Ba6NiZn2 intermetallic (C2/m) was studied in ML-r2SCAN+rVV10, where its reflectance at 450 nm equals 46.0 %.

BaLa4S6 (P4) was studied in ML-r2SCAN+rVV10, where its reflectance at 450 nm equals 16.3 %.